Compound	Symmetry	Method	Formation energy [eV atom⁻¹]
VNi2Au	Pmmm	ML-r2SCAN meta-GGA	-0.09